Machine-learning estimates, not calculations

Crystal, Method, Remark, Work of separation [J/m²]
P-1 CaGe2O5(010) on Fd-3m Si(100), ML-estimated r²SCAN+rVV10, -, 1.5
R32 Ni3Se2(11-20) on I-42d CdSnAs2(100), ML-estimated r²SCAN+rVV10, this method failed a lab check: work of separation, 1.8
tetragonal HgCdTe2 (100) [zincblende (110)] on a cubic Si (100) substrate, ML-estimated r²SCAN+rVV10, -, 1.4
bct In (101) on a tetragonal AlInAs2 (100) [zincblende (110)] substrate, ML-estimated r²SCAN+rVV10, this method failed a lab check: work of separation, 0.8
rhombohedral Ba3Nb2O8 (0001) on an α-GaGeTe (0001) substrate, ML-estimated r²SCAN+rVV10, -, 0.3
Ce (001)/TaN-ended ε-Fe2N-type Ta2N (−12−11) interface, ML-estimated r²SCAN+rVV10, "this method has passed no lab check, and failed one on pairs that react", 2.8
body-centered cubic Mo (111) on an orthorhombic Ni3B (010) substrate, ML-estimated r²SCAN+rVV10, -, 5.3
Fd-3m SrPd2(111) on Pnma LaRhO3(110), ML-estimated r²SCAN+rVV10, this method failed a lab check: work of separation, 2.7
orthorhombic PdSi (011) on a rhombohedral perovskite LaCuO3 (01-12) substrate, ML-estimated r²SCAN+rVV10, -, 4.2
tetragonal Pt3Ge (211) on a cubic Mg2Sn (111) substrate, ML-estimated r²SCAN+rVV10, this method failed a lab check: work of separation, 2.3
CuAu-I-type MnPt (001) on a cubic ScPt3 (100) substrate, ML-estimated r²SCAN+rVV10, -, 5.3
body-centered cubic V (110) on a Cu3Au-type NbIr3 (100) substrate, ML-estimated r²SCAN+rVV10, -, 6.3
cubic RuAl (100) on a rhombohedral NaHF2 (11-20) substrate, ML-estimated r²SCAN+rVV10, this method failed a lab check: work of separation, 0.9
Fm-3m Ag(110) on Im-3m Li(110), ML-estimated r²SCAN+rVV10, -, 1.9
tetragonal Pd4S (001) on a rhombohedral CdCN2 (01-12) substrate, ML-estimated r²SCAN+rVV10, this method failed a lab check: work of separation, 1.3
orthorhombic Sr2PdO3 (001) on a cubic AlP (111)A substrate, ML-estimated r²SCAN+rVV10, -, 1.6
Ca (001)/rock salt-type HfC (001) interface, ML-estimated r²SCAN+rVV10, "this method has passed no lab check, and failed one on pairs that react", 1.6
orthorhombic KCuO2 (010) on an α-GaF3 (11-20) substrate, ML-estimated r²SCAN+rVV10, -, 0.4
monoclinic Pd7Se2 (100) on a cubic MgPd (100) substrate, ML-estimated r²SCAN+rVV10, -, 2.7
β-Mn-type Mo3Al2C (100) on a cubic Mo3Si (100) substrate, ML-estimated r²SCAN+rVV10, -, 5.2
cubic Ni3Ge (110) on a 3C-Ag (100) substrate, ML-estimated r²SCAN+rVV10, -, 2.8
hexagonal Be (0001) on a monoclinic Nb6C5 (11-1) substrate, ML-estimated r²SCAN+rVV10, -, 3.3
hexagonal Hf (0001) on a tetragonal WSi2 (101) substrate, ML-estimated r²SCAN+rVV10, -, 4.4
cubic Ir (110) on a monoclinic MoO2 (10-1) substrate, ML-estimated r²SCAN+rVV10, -, 2.9
Zn(0001) on VN(110) (rock salt structure), ML-estimated r²SCAN+rVV10, "this method has passed no lab check, and failed one on pairs that react", 2.1
cubic GaP (100) on an orthorhombic Rb2Se3 (010) substrate, ML-estimated r²SCAN+rVV10, -, 0.5
monoclinic BiO2 (001) on a trigonal Pr2O3 (0001) substrate, ML-estimated r²SCAN+rVV10, -, 2.3
D019 Ti3Al (0001) on a Fe2P-type Pd2Si (0001) substrate, ML-estimated r²SCAN+rVV10, -, 3.8
Pm-3m ScF3(110) on I-42d AgAlSe2(110), ML-estimated r²SCAN+rVV10, -, 0.9
CsCl-type ErMg (100) on a normal spinel MgIn2S4 (100) substrate, ML-estimated r²SCAN+rVV10, this method failed a lab check: work of separation, 3.5
hexagonal MgB2 (10-11) on a cubic SrCl2 (111) substrate, ML-estimated r²SCAN+rVV10, this method failed a lab check: work of separation, 0.5
cubic Cu3Au (110) on a cubic Bi4Si3O12 (110) substrate, ML-estimated r²SCAN+rVV10, this method failed a lab check: work of separation, 1